Estimates for ideal, clean interfaces

Q: What does ML-predicted r2SCAN+rVV10 give for rhombohedral PtTe (0001) grown on monoclinic AlNbO₄ (110) (remark: this method failed a lab check: work of separation)?
A: The work of separation W_sep is 0.4 J m⁻².

Task: estimate the ML-predicted r2SCAN+rVV10 result for cubic MgCu₂ (110) grown on tetragonal IrO₂ (110).
Answer: work of separation W_sep 3.1 J m⁻²

Q: What does ML-predicted r2SCAN+rVV10 give for orthorhombic Pd₃B (110) grown on cubic PbS (100) (remark: this method failed a lab check: work of separation)?
A: The work of separation W_sep is 1.4 J m⁻².

Task: estimate the ML-predicted r2SCAN+rVV10 result for a film of Mo (110) on Sr-terminated cubic perovskite-structured SrMoO₃ (001) (remark: this method has passed no lab check, and failed one on pairs that react).
Answer: work of separation W_sep 1.3 J m⁻²